Machine-learning estimates, not calculations

Calculations on Cl on O's site next to a vacancy of O in rutile TiO2 (space group P42/mnm) with surrogate HSE06 yield a binding energy of the pair in charge state +1 of 0.02 eV.
Calculations on a nearest-neighbor pair of a H atom at an interstitial site and a Be atom occupying a Hf site in HfZrO4 (space group Pc) (an ordered alloy) with ML-predicted HSE06 yield a binding energy (positive if they attract) (between neutral defects) of 5.11 eV.